Surrogate-model predictions

We ran ML-predicted r2SCAN+rVV10 on Pm-3n Nb3Au(111) on P21/m MoTe2(001) and found that its work of separation is 2 J/m². When CaAg (001)/IrO$_2$ (100) is calculated with ML-predicted r2SCAN+rVV10, the work of separation is 3.1 J/m².